Neural-network predictions for known or invented materials (not first-principles results):

| Crystal | Symmetry | Method | Fröhlich coupling constant α for holes |
|---|---|---|---|
| Ca1 N2 | C2/m | ML-r2SCAN | 1.75 |